Estimates, from a fitted model

Columns: ML-estimated band gap [eV]; ML-estimated thermal conductivity k [W/(m K)]; ML-estimated compression modulus [GPa]
Rb3SbTe3: 1.67 0.59 11.6
Ge2Sb2Te2O2.25Se0.75: 0.90 0.86 38.7
Zn2TeRuO7: 1.77 3.74 165
Cu2In2SiS6: 2.04 1.53 56
Cs2MgSi3Te8 (P212121): 1.66 0.61 14.7
BiTl4As3Se7: 0.76 0.410 28.7
BaBi2Se4: 0.66 0.61 35.2
NbCaPO2: 1.14 3.54 113